Output of a DFT surrogate for real and hypothetical materials (not simulated directly):

crystal  functional  remark  ε_s
melt-quenched amorphous 62.5ZnO·13.6In2O3·23.9SnO2  ML-r2SCAN  a learned potential made the glass  14.7
melt-quenched amorphous Ge38As20Ag9S33  ML-r2SCAN  a learned potential made the glass  20.2
melt-quenched amorphous 57.7Ta2O5-34.6Y2O3-7.7TiO2 (mol%)  ML-r2SCAN  a learned potential made the glass  19.2
melt-quenched amorphous 72.6SiO2-16.6Al2O3-10.8Li2O (mol%)  ML-r2SCAN  a learned potential made the glass  5.35